A machine-learned model estimated all of the following values to approximate the stated functional; they are not calculations or measurements. Some random noise has been added.

[ML-estimated HSE06] The binding energy (positive if they attract) (between neutral defects) for Be on Zn's site next to Ga on Zn's site in ZnTe (F-43m) is 0.8 eV.
We report the ML-estimated HSE06 interstitial trapping energy for the vacancy-centred NV cluster in diamond-cubic germanium with a single lithium interstitial attached (remark: all defects neutral) as 2.7 eV.
The table lists the ML-estimated HSE06 binding energy of the complex (neutral defects, positive = bound) for the (In_{Hf}–Sb_{O}) defect complex in zircon-type HfSiO4 as 2.60 eV.
For the work of adhesion (energy per area to part the interface into relaxed surfaces, leaving the impurity where the energy is lower) for Sr(111) on anti-CdI2-type Ta$_{2}$C(01-11) with chlorine at 11.5 atoms per nm² where the two meet (remark: not checked against measurements), the ML-estimated r2SCAN value is 0.3 J/m2.
The interfacial work of separation (both surfaces relaxed, impurity retained by the one that binds it more strongly) for an interface holding an amount of hydrogen equivalent to 0.71 ML between Pb(111) and Ta-ended 211 MAX-type Ta$_{2}$AlC(0001) (remark: not checked against measurements), according to ML-estimated r2SCAN, is about 1.2 J/m2.
The ML-estimated HSE06 functional places the binding energy (positive if they attract) (between neutral defects) for a defect pair of a Bi substitutional on Si and a vanadium substitutional on Si in 4H-silicon carbide at about 0.8 eV.
We consider one carbon atom in place of a host Ge atom at the junction of YB$_{2}$ and Ge(001) (remark: an idealized interface), for which the ML-estimated r2SCAN interfacial dopant segregation energy is about -0.91 eV.
With the ML-estimated r2SCAN functional, the segregation energy (energy change on moving the dopant from inside the semiconductor to its most stable interface site) for a single copper interstitial at the Mo$_{3}$Ge/Si(110) interface (remark: an idealized interface) works out to -1.56 eV.
Our ML-estimated HSE06 estimate of the binding energy (positive if they attract) (between neutral defects) for Mn on Si's site next to interstitial vanadium in zinc-blende SiGe (F-43m, an ordered alloy) is 2.68 eV.
